Estimated by a model fitted to DFT

Ir(111) on an andalusite-type Al2SiO5(101) substrate; ML-estimated r2SCAN+rVV10 (remark: this method failed a lab check: a work of adhesion's change between two substrates); interface separation energy: 0.93 J m-2
P6_3/mcm Hf5Al3N(10-10) on P-4m2 InGaAs2(112) [zincblende (110)]; ML-estimated r2SCAN+rVV10 (remark: this method failed a lab check: work of separation); work of separation per unit area: 2.17 J m-2
Fd-3m Fe3O4(110) on Pm-3m Ti3AlN(110); ML-estimated r2SCAN+rVV10; work of separation per unit area: 4.46 J m-2
P6_3/mmc NiSb(10-11) on P-3m1 MgI2(01-11); ML-estimated r2SCAN+rVV10 (remark: this method failed a lab check: work of separation); work of separation per unit area: 0.71 J m-2